Neural-network predictions for known or invented materials (not simulated directly).

[ML-r²SCAN] ZrNiAs (P4/nmm, #129) (remark: probably metallic, and in good metals electrons carry most of the heat): minimum phonon thermal conductivity = 1.06 W/(m·K)